Compound & Method & Remark & Estimated Tauc gap [eV] \\
\hline
amorphous Ge$_6$Te$_{61}$Se$_{33}$ (at.%) & ML-r2SCAN with HSE06's shift & a learned potential made the glass; this method failed a lab check & 0.67 \\
amorphous (ZnO)$_{0.913}$(Al$_2$O$_3$)$_{0.065}$(Ga$_2$O$_3$)$_{0.022}$ & ML-r2SCAN with HSE06's shift & a learned potential made the glass; this method failed a lab check & 2.46 \\
amorphous Y$_{27}$Sn$_6$Te$_{50}$Se$_{17}$ (at.%) & ML-r2SCAN with HSE06's shift & a learned potential made the glass; this method failed a lab check & 1.22 \\
amorphous Ga$_{39}$Nb$_{33}$As$_{28}$ (at.%) & ML-r2SCAN with HSE06's shift & a learned potential made the glass; this method failed a lab check & 2.07 \\
amorphous Ge$_{37}$Te$_{31}$Se$_{23}$S$_9$ (at.%) & ML-r2SCAN with HSE06's shift & a learned potential made the glass; this method failed a lab check & 0.78 \\
amorphous Al$_{0.83}$Hf$_{0.17}$O$_{0.76}$N$_{0.55}$ & ML-r2SCAN with HSE06's shift & a learned potential made the glass; this method failed a lab check & 4.21 \\
amorphous (TeO$_2$)$_{0.758}$(B$_2$O$_3$)$_{0.193}$(Li$_2$O)$_{0.05}$ & ML-r2SCAN with HSE06's shift & a learned potential made the glass; this method failed a lab check & 3.71 \\
amorphous (HfO$_2$)$_{0.777}$(Ta$_2$O$_5$)$_{0.143}$(SiO$_2$)$_{0.08}$ & ML-r2SCAN with HSE06's shift & a learned potential made the glass; this method failed a lab check & 5.01 \\
amorphous Si$_{0.89}$Ta$_{0.11}$O$_{0.99}$N$_{0.71}$ & ML-r2SCAN with HSE06's shift & a learned potential made the glass; this method failed a lab check & 3.91 \\
amorphous Lu$_9$S$_{91}$ (at.%) & ML-r2SCAN with HSE06's shift & a learned potential made the glass; this method failed a lab check & 2.35 \\
amorphous Ge$_{17}$Si$_{12}$Te$_{29}$Se$_{42}$ (at.%) & ML-r2SCAN with HSE06's shift & a learned potential made the glass; this method failed a lab check & 1.04 \\
amorphous (SiO$_2$)$_{0.58}$(Al$_2$O$_3$)$_{0.16}$(TiO$_2$)$_{0.185}$(B$_2$O$_3$)$_{0.074}$ & ML-r2SCAN with HSE06's shift & a learned potential made the glass; this method failed a lab check & 4.57 \\
amorphous Si$_{0.87}$Ca$_{0.13}$O$_{0.9}$N$_{0.65}$ & ML-r2SCAN with HSE06's shift & a learned potential made the glass; this method failed a lab check & 5.27 \\
amorphous Hf$_{0.63}$Zr$_{0.18}$Ga$_{0.12}$Ba$_{0.07}$O$_{1.65}$N$_{0.14}$ & ML-r2SCAN with HSE06's shift & a learned potential made the glass; this method failed a lab check & 4.37 \\
amorphous Hf$_{0.7}$Y$_{0.3}$O$_{0.79}$N$_{0.7}$ & ML-r2SCAN with HSE06's shift & a learned potential made the glass; this method failed a lab check & 3.28 \\
SiO₂/ZnO-doped HfO₂ glass (12 mol% SiO₂ and 7 mol% ZnO) & ML-r2SCAN with HSE06's shift & a learned potential made the glass; this method failed a lab check & 5.52 \\
amorphous Si$_{0.64}$Y$_{0.31}$Ca$_{0.05}$O$_{0.94}$N$_{0.57}$ & ML-r2SCAN with HSE06's shift & a learned potential made the glass; this method failed a lab check & 4.76 \\
amorphous Si94B6 oxynitride with 70% N & ML-r2SCAN with HSE06's shift & a learned potential made the glass; this method failed a lab check & 4.77 \\
amorphous Sr66Ti21Zr13 oxide & ML-r2SCAN with HSE06's shift & a learned potential made the glass; this method failed a lab check & 4.67 \\
amorphous (BaO)$_{0.701}$(Ta$_2$O$_5$)$_{0.299}$ & ML-r2SCAN with HSE06's shift & a learned potential made the glass; this method failed a lab check & 5.27 \\
amorphous Si$_{0.88}$Y$_{0.12}$O$_{1.77}$N$_{0.11}$ & ML-r2SCAN with HSE06's shift & a learned potential made the glass; this method failed a lab check & 6.16 \\
amorphous Y$_{68}$Ge$_{24}$Se$_8$ (at.%) & ML-r2SCAN with HSE06's shift & a learned potential made the glass; this method failed a lab check & 2.33 \\
amorphous (WO$_3$)$_{0.773}$(Bi$_2$O$_3$)$_{0.227}$ & ML-r2SCAN with HSE06's shift & a learned potential made the glass; this method failed a lab check & 3.87 \\
amorphous Ge49Al24Se27 & ML-r2SCAN with HSE06's shift & a learned potential made the glass; this method failed a lab check & 1.17 \\
amorphous Si79Ta21 oxynitride with 45% N & ML-r2SCAN with HSE06's shift & a learned potential made the glass; this method failed a lab check & 3.70 \\
amorphous Ge$_{48}$Te$_{41}$Se$_{11}$ (at.%) & ML-r2SCAN with HSE06's shift & a learned potential made the glass; this method failed a lab check & 0.41 \\
amorphous Si$_{0.78}$Al$_{0.22}$O$_{0.36}$N$_{1.02}$ & ML-r2SCAN with HSE06's shift & a learned potential made the glass; this method failed a lab check & 4.84 \\
amorphous Si64Mg12Lu12La12 oxynitride with 20% N & ML-r2SCAN with HSE06's shift & a learned potential made the glass; this method failed a lab check & 5.37 \\
amorphous Ca59Ga41 oxide & ML-r2SCAN with HSE06's shift & a learned potential made the glass; this method failed a lab check & 4.11 \\
amorphous Zr97Ti3 oxide & ML-r2SCAN with HSE06's shift & a learned potential made the glass; this method failed a lab check & 4.85 \\
amorphous Sb$_{26}$Se$_{53}$S$_{21}$ (at.%) & ML-r2SCAN with HSE06's shift & a learned potential made the glass; this method failed a lab check & 1.29 \\
amorphous Cu65Ca21Hf14 oxide & ML-r2SCAN with HSE06's shift & a learned potential made the glass; this method failed a lab check & 3.62 \\